Estimates, from a fitted model

ML-estimated lattice parameter [Angstrom]:
Sr₂YbSbO₆ (No. 225): 7.82
Rb3K3Co2F12 (Ia-3d): 9.53
Nb₀.₉₆I₀.₀₄P₀.₉₅ (No. 109): 3.592
EuCoO₂ (No. 166): 3.797
LaAl8SiAu4 (P4/mmm): 4.919
Sm2Ga9NiSi2 (P4/nmm): 4.995
SmMn6Si6 (P6/mmm): 5.707
YInP2 (Fm-3m): 5.789
Ca₃H₁₂PbW₂O₁₇ (No. 194): 7.55
MgZr(BO₃)₂ (No. 148): 4.929
Ti₅Au₂₄ (No. 217): 6.62
ErBi1.95Gd0.05BrO4 (P4/mmm): 3.863
GdLi (No. 221): 3.745
K2Ga2B2Te7 (P321): 9.72
EuBrF (P4/nmm): 4.333
Cu3As0.67Sb0.33S4 (I-42m): 5.465
CoB₂POs₄ (No. 140): 5.958
ZnInAsO (R3m): 3.894
TiSe₃O₈ (No. 206): 10.67
Zr₂₅Ni₄₉P₃₃ (No. 187): 6.35
TbAs₁₂Ir₄ (No. 204): 8.58
Dy₂SbO₂ (No. 139): 3.854
Eu₂FeH₆ (No. 225): 6.35
Ca₃BiO (No. 221): 4.782
CoSb1.48P0.52O6 (P42/mnm): 5.224
Ni₂TiTe (No. 225): 5.878
LiLaF₄ (No. 225): 5.388
K₃MgH₅ (No. 140): 7.01
Mg₀.₉₉Cd₀.₀₁Ni₃C₀.₉₆ (No. 221): 3.805
Pb0.5Sr2.5TiMnO6.76 (I4/mmm): 4.397
PrZn₃Eu₄O₁₂ (No. 204): 7.94
Cs₂LiLuI₆ (No. 225): 11.59